Estimates from a network trained on simulations for known or invented materials

Crystal; Symmetry; Functional; Largest longitudinal d [pC/N]
MnZn₄Se₅; I4̄; ML-r2SCAN+rVV10 and HSE06; 0.5
MnZnH₄; Pnc2; ML-r2SCAN+U and HSE06; 6.4
CdAg₂GeSe₂S₂; C2; ML-r2SCAN; 8.8
ordered MgSiAs₀.₅P₁.₅; C2; ML-r2SCAN; 2.4
AlTl₃P₄; P4̄3m; ML-r2SCAN+rVV10 and r2SCAN; 1.1
Sb2Se2O; R3m; ML-r2SCAN+rVV10 and r2SCAN; 44.8
Zn₂MgO₃; Cc; ML-r2SCAN; 6.6
betaII-ZnLi₂SiO₄; -; ML-r2SCAN; 6.3
PdSrSn₂O₆; R3; ML-r2SCAN; 5.8
C8H4O4Sn; C2; ML-r2SCAN+rVV10 and r2SCAN; 12.2
K₂PO₂N; Cmc2₁; ML-r2SCAN; 3.7
MgCa₂AsP; Cmc2₁; ML-r2SCAN+rVV10 and r2SCAN; 6.7
SnRh₂MgO₆; R3; ML-r2SCAN; 2.7
Ga₂MnSSe₃; P1; ML-r2SCAN+rVV10 and PBEsol+U; 2.2
KVGe2O7; C2; ML-r2SCAN+U and HSE06; 12.7
Fr4HfCd2Si3Te6Se6; R3; ML-r2SCAN+rVV10 and r2SCAN; 6.1
BaFe(CO3)F2; P63; ML-r2SCAN+U and HSE06; 4.6
GaCr3SiS8; R3m; ML-r2SCAN and PBEsol+U; 1.4
MnMg₂Cl₆; R3; ML-r2SCAN+U and HSE06; 2.4
NaYNiWO6; P21; ML-r2SCAN+U and HSE06; 3.7
TeOBr₄; I4; ML-r2SCAN+rVV10 and r2SCAN; 25.6
In₅CuSe₄S₄; P4̄2m; ML-r2SCAN+rVV10 and r2SCAN; 6.6
Ga8Cu7Te7Se7S; P1; ML-r2SCAN; 0.9
InGaTe₃; Cc; ML-r2SCAN+rVV10 and r2SCAN; 5.0
NiSrF₄; I4₁md; ML-r2SCAN+U and HSE06; 8.9
PaNiLiS₃; C2; ML-r2SCAN; 8.5
LaInZnSe₂S₂; P1; ML-r2SCAN; 10.0
AlCdDy₃S₇; P6₃; ML-r2SCAN; 12.1
Lu₃Sr₃B₅Sb₂O₂₀; P6₃mc; ML-r2SCAN; 2.6
InAsSe; Pm; ML-r2SCAN+rVV10 and r2SCAN; 9.9
MoZn₃N₄; I4̄2m; ML-r2SCAN; 2.3
WNiRhNaO₆; P2₁; ML-r2SCAN+U and HSE06; 4.7